* CaSr2SnO in P4/mmm, (110) surface: ML-r2SCAN+rVV10 surface energy 0.9 J/m2